Estimates from a network trained on simulations for known or invented materials (not calculations):

Formula  Symmetry  Case  Functional  Remark  Result
In0.8125Ga0.1875As/InAs0.6875P0.3125 on InP(001)  -  -  ML-HSE06 with spin–orbit coupling  this method failed a lab check  valence band offset of In$_{0.8125}$Ga$_{0.1875}$As with respect to InAs$_{0.6875}$P$_{0.3125}$ 0.11 eV
Co6GeSi  Cmmm  -  ML-r²SCAN  -  modulus of rigidity (G) 91 GPa
CoCrO$_{4}$Te  Imma  -  ML-HSE06  -  estimated E$_{gap}$ 2.48 eV
O$_{8}$P$_{2}$RaSi  C2/m  -  ML-r²SCAN, averaged at 300 K, over all directions  -  average effective mass of holes 2.13 m_0
IrSb on amorphous HfSiO4  -  -  ML-r²SCAN  a learned potential made the glass; this method failed a lab check  effective workfunction Φ$_{eff}$ 4.86 eV
Bi$_{4}$LiNa$_{3}$Pt$_{3}$Y  C222  -  ML-r²SCAN+rVV10  -  ΔH$_{f}$ -0.57 eV/atom
Sc  P6$_{3}$/mmc  isolated Y solute atom  ML-r²SCAN  -  enthalpy of dissolution of the solute from its elemental form 0.40 eV
Ba$_{3}$O$_{5}$Zr  P4/mmm  (Ba_Zr + Zr_Ba) defect complex, charge: 0  ML-r²SCAN  -  ΔE for site exchange of a nearby atom pair 3.45 eV
C$_{13}$H$_{11}$ClO$_{3}$W  P$\bar{1}$  -  ML-r²SCAN+rVV10  -  effective mass of a hole (m*$_{h}$) 15.6 m_0
a-In$_{18}$Ti$_{9}$Te$_{73}$  -  -  ML-r²SCAN+rVV10  a learned potential made the glass  Young's modulus 24.0 GPa
(0001) ordered In$_{2}$Te$_{2.5}$S$_{0.5}$ surface  R3m  -  ML-r²SCAN+rVV10  -  γ$_{surf}$ 0.14 J/m²
amorphous Nb45Hf25Ta21Si9 oxide  -  -  ML-r²SCAN+rVV10  a learned potential made the glass  volumetric mass density 5.81 g/cc
GaP–Al$_{0.625}$Ga$_{0.375}$As$_{0.5}$Sb$_{0.5}$ heterointerface grown on GaAs(001)  -  -  ML-HSE06 with spin–orbit coupling  this method failed a lab check  conduction band offset of Al$_{0.625}$Ga$_{0.375}$As$_{0.5}$Sb$_{0.5}$ with respect to GaP 0.15 eV
Ni$_{2}$Y$_{3}$Zn$_{4}$  P$\bar{1}$  -  ML-r²SCAN  -  Drude plasma frequency calculated with r2SCAN 3.59 eV
amorphous Sr$_{0.7}$Y$_{0.3}$O$_{1.15}$–SiGe interface  -  -  ML-r²SCAN with hybrid band edges  a learned potential made the glass; this method failed a lab check  conduction band discontinuity (Sr$_{0.7}$Y$_{0.3}$O$_{1.15}$ relative to SiGe) 1.44 eV
monolayer PbI2 on Sb(0001)  -  -  ML-r²SCAN+rVV10  -  unrelaxed separation energy per unit area 0.19 J/m²
interface between Os$_{3}$Zr and amorphous HfO$_{2}$  -  -  ML-r²SCAN  a learned potential made the glass; this method failed a lab check  effective workfunction Φ$_{eff}$ 3.96 eV
Li$_{12}$Mn$_{5}$Y$_{2}$  R$\bar{3}$m  neutral Li-site vacancy (V$_\text{Li}$), Li-rich  ML-r²SCAN  -  formation enthalpy 0.53 eV
Sr3In(BO3)3  R-3  at 300 K  ML-r²SCAN  -  phonon thermal conductivity of the isotopically pure crystal 1.83 W/(m·K)
Pb(111) on a LiTaO$_{3}$(11$\bar{2}$0) substrate  -  -  ML-r²SCAN+rVV10  this method failed a lab check  work of separation 0.40 J/m²
Li$_{6}$O$_{2}$Te  Pnma  -  ML-r²SCANh  -  electronic dielectric constant 3.92
GaSb$_{0.5}$As$_{0.5}$–InP$_{0.1875}$As$_{0.8125}$ heterointerface grown on InP(001)  -  -  ML-HSE06 with spin–orbit coupling  this method failed a lab check  valence band offset of GaAs$_{0.5}$Sb$_{0.5}$ with respect to InAs$_{0.8125}$P$_{0.1875}$ 0.32 eV
amorphous Hf70Al15Zr15 oxide  -  -  ML-r²SCAN+rVV10  a learned potential made the glass  E$_{form}$ -3.65 eV/atom